Formula, Symmetry, Case, Method, Remark, Result
yttrium oxyfluoride, P4/nmm, "point defect N_{O}, in the growth regime where the defect forms most readily", ML-r2SCAN with HSE06 band edges, further charges may be stable, formation energy at the VBM for charge state +2 -1.98 eV
Ba3 S7 Ti2, I4/mmm, -, ML-r2SCAN meta-GGA, -, slope of Eg versus pressure -19 meV/GPa
Au4 In1 Pt2, I4/mmm, -, ML-r2SCAN meta-GGA, -, plasmonic figure of merit −ε′/ε″ at 633 nm 0.59
Cd2 F2 O1, P42/mcm, -, ML-r2SCAN+rVV10, -, average volume per atom 14.2 Å3/atom